ML estimates for known or invented materials (not calculations):

Task: estimate the ML-r2SCAN result for sodium in silver at 700 K.
Answer: free energy of segregation to grain boundaries -0.2 eV

Task: estimate the ML-r2SCAN result for barium in aluminum at 400 K.
Answer: free energy of segregation to grain boundaries -2.3 eV

Q: What does ML-r2SCAN give for tellurium in tantalum at 650 K?
A: The free energy of segregation to grain boundaries is -0.9 eV.

Q: What does ML-r2SCAN give for As in Al at 450 K?
A: The free energy of segregation to grain boundaries is -0.5 eV.

Q: What does ML-r2SCAN give for cadmium in copper at 450 K?
A: The free energy of segregation to grain boundaries is -0.5 eV.

Task: estimate the ML-r2SCAN result for La in Al at 750 K.
Answer: free energy of segregation to grain boundaries -1.8 eV

Task: estimate the ML-r2SCAN result for platinum in titanium at 400 K.
Answer: free energy of segregation to grain boundaries -0.4 eV

Q: What does ML-r2SCAN give for S in an hcp Co matrix (T = 800 K)?
A: The free energy of segregation to grain boundaries is -0.9 eV.

Q: What does ML-r2SCAN give for sodium in iridium at 600 K?
A: The free energy of segregation to grain boundaries is -0.9 eV.

Task: estimate the ML-r2SCAN result for antimony in nickel at 800 K.
Answer: free energy of segregation to grain boundaries -0.7 eV

Task: estimate the ML-r2SCAN result for manganese in silver at 900 K.
Answer: free energy of segregation to grain boundaries 0.0 eV

Q: What does ML-r2SCAN give for iodine in gold at 400 K?
A: The free energy of segregation to grain boundaries is -0.8 eV.

Q: What does ML-r2SCAN give for Bi in Rh at 500 K?
A: The free energy of segregation to grain boundaries is -1.0 eV.

Q: What does ML-r2SCAN give for thallium in silver at 500 K?
A: The free energy of segregation to grain boundaries is -0.3 eV.

Task: estimate the ML-r2SCAN result for manganese in nickel at 900 K.
Answer: free energy of segregation to grain boundaries -0.2 eV

Task: estimate the ML-r2SCAN result for Si in an hcp Co matrix (T = 700 K).
Answer: free energy of segregation to grain boundaries -0.3 eV

Q: What does ML-r2SCAN give for Mg in Ni at 450 K?
A: The free energy of segregation to grain boundaries is -0.6 eV.

Q: What does ML-r2SCAN give for strontium in nickel at 600 K?
A: The free energy of segregation to grain boundaries is -2.2 eV.

Q: What does ML-r2SCAN give for oxygen in tantalum at 800 K?
A: The free energy of segregation to grain boundaries is -1.3 eV.

Q: What does ML-r2SCAN give for thallium in silver at 600 K?
A: The free energy of segregation to grain boundaries is -0.2 eV.

Task: estimate the ML-r2SCAN result for S in an hcp Co matrix (T = 400 K).
Answer: free energy of segregation to grain boundaries -1.0 eV

Task: estimate the ML-r2SCAN result for calcium in rhodium at 750 K.
Answer: free energy of segregation to grain boundaries -1.2 eV

Q: What does ML-r2SCAN give for sulfur in titanium at 900 K?
A: The free energy of segregation to grain boundaries is -0.5 eV.

Q: What does ML-r2SCAN give for zinc in silver at 450 K?
A: The free energy of segregation to grain boundaries is -0.1 eV.